Estimates for ideal, clean interfaces

Task: estimate the estimated r²SCAN+rVV10 result for LaMg3(110) on a BaPd(010) substrate.
Answer: work of separation 1.02 J m⁻²

Q: What does estimated r²SCAN+rVV10 give for TaRu(110) on a tantalum hemicarbide (0001) substrate?
A: The work of separation is 5.59 J m⁻².

Task: estimate the estimated r²SCAN+rVV10 result for palladium(111)/silica(100) (rutile structure) (remark: this method failed a lab check: a work of adhesion's change between two substrates).
Answer: work of separation 0.5 J m⁻²

Q: What does estimated r²SCAN+rVV10 give for calcium monophosphide (10-10) on a magnesium selenide (100) substrate?
A: The work of separation is 0.98 J m⁻².

Task: estimate the estimated r²SCAN+rVV10 result for InPS4(100) on a boron suboxide (10-11) substrate.
Answer: work of separation 2.08 J m⁻²

Task: estimate the estimated r²SCAN+rVV10 result for Pm-3m HoHg(100) on Cmcm AgCuS(010) (remark: this method failed a lab check: work of separation).
Answer: work of separation 2.96 J m⁻²

Q: What does estimated r²SCAN+rVV10 give for Ga4GeO8(20-1) on a germanium selenide (100) substrate?
A: The work of separation is 0.33 J m⁻².

Task: estimate the estimated r²SCAN+rVV10 result for copper germanium selenide (010) on a BaSiN2(010) substrate.
Answer: work of separation 0.65 J m⁻²